A fitted model's guesses (not first-principles results).

Calculations on Pb₃Zn₃V₂TeO₁₄ (space group I4̄, No. 82) with ML-r²SCAN yield an estimated band gap of 3.07 eV.
Calculations on CaNi₄Sb₂ (space group P4₂/mnm, No. 136) with ML-r²SCAN yield an estimated band gap of 0.00 eV.